# Output of a DFT surrogate for materials that may not exist (not first-principles results)

[ML-DFT (r2SCAN)] Sc3Ca gate electrode on a-SiO2 (remark: a learned potential made the glass): unrelaxed interfacial separation energy per unit area = 3.39 J/m²
[ML-DFT (r2SCAN)] W3Rh gate electrode on a-HfO2 (remark: a learned potential made the glass): unrelaxed interfacial separation energy per unit area = 2.73 J/m²
[ML-DFT (r2SCAN)] crystalline TiTa gate electrode on a-Al2O3, with 7 O/nm² at the interface (remark: a learned potential made the glass): unrelaxed interfacial separation energy per unit area = 2.02 J/m²
[ML-DFT (r2SCAN)] crystalline HfNbN2 gate electrode on a-Al2O3, with 2 O/nm² at the interface (remark: a learned potential made the glass): unrelaxed interfacial separation energy per unit area = 3.56 J/m²
[ML-DFT (r2SCAN)] crystalline Ta3Pd on amorphous HfO2 with 4.5 O/nm² between them (remark: a learned potential made the glass): unrelaxed interfacial separation energy per unit area = 3.30 J/m²
[ML-DFT (r2SCAN)] Ir3Re gate electrode on a-HfSiO4 (remark: a learned potential made the glass): unrelaxed interfacial separation energy per unit area = 1.00 J/m²
[ML-DFT (r2SCAN)] Ni3Nb gate electrode on a-HfO2 (remark: a learned potential made the glass): unrelaxed interfacial separation energy per unit area = 2.35 J/m²
[ML-DFT (r2SCAN)] TcSi gate electrode on a-ZrO2 (remark: a learned potential made the glass): unrelaxed interfacial separation energy per unit area = 1.59 J/m²
[ML-DFT (r2SCAN)] Co3Mg gate electrode on a-HfSiO4, with 2 O/nm² at the interface (remark: a learned potential made the glass): unrelaxed interfacial separation energy per unit area = 1.86 J/m²
[ML-DFT (r2SCAN)] crystalline Al3W gate electrode on a-SiO2 (remark: a learned potential made the glass): unrelaxed interfacial separation energy per unit area = 0.93 J/m²
[ML-DFT (r2SCAN)] crystalline Hf3NbC4 gate electrode on a-HfSiO4 (remark: a learned potential made the glass): unrelaxed interfacial separation energy per unit area = 1.24 J/m²
[ML-DFT (r2SCAN)] largely disordered CaZr gate electrode on a-HfO2 (remark: a learned potential made the glass): unrelaxed interfacial separation energy per unit area = 3.68 J/m²
[ML-DFT (r2SCAN)] Ir3Rh gate electrode on a-ZrO2 (remark: a learned potential made the glass): unrelaxed interfacial separation energy per unit area = 1.84 J/m²
[ML-DFT (r2SCAN)] crystalline ZrC gate electrode on a-ZrO2 (remark: a learned potential made the glass): unrelaxed interfacial separation energy per unit area = 2.08 J/m²
[ML-DFT (r2SCAN)] Sb3Pd on amorphous SiO2 (remark: a learned potential made the glass): unrelaxed interfacial separation energy per unit area = 0.04 J/m²
[ML-DFT (r2SCAN)] crystalline W3ZrC4 on amorphous Al2O3 (remark: a learned potential made the glass): unrelaxed interfacial separation energy per unit area = 1.31 J/m²
[ML-DFT (r2SCAN)] Sb3Ti gate electrode on a-Al2O3, with 4.5 O/nm² at the interface (remark: a learned potential made the glass): unrelaxed interfacial separation energy per unit area = 1.98 J/m²
[ML-DFT (r2SCAN)] Y3Pt gate electrode on a-HfO2 (remark: a learned potential made the glass): unrelaxed interfacial separation energy per unit area = 3.58 J/m²
[ML-DFT (r2SCAN)] crystalline Mo3HfN4 on amorphous Al2O3 (remark: a learned potential made the glass): unrelaxed interfacial separation energy per unit area = 1.67 J/m²
[ML-DFT (r2SCAN)] largely disordered Re3Y on amorphous ZrO2 (remark: a learned potential made the glass): unrelaxed interfacial separation energy per unit area = 4.43 J/m²
[ML-DFT (r2SCAN)] Zr on amorphous ZrO2 (remark: a learned potential made the glass): unrelaxed interfacial separation energy per unit area = 4.24 J/m²
[ML-DFT (r2SCAN)] CaY gate electrode on a-HfSiO4 (remark: a learned potential made the glass): unrelaxed interfacial separation energy per unit area = 3.00 J/m²
[ML-DFT (r2SCAN)] Tc3Al gate electrode on a-ZrO2 (remark: a learned potential made the glass): unrelaxed interfacial separation energy per unit area = 2.51 J/m²
[ML-DFT (r2SCAN)] FePd gate electrode on a-HfO2 (remark: a learned potential made the glass): unrelaxed interfacial separation energy per unit area = 1.34 J/m²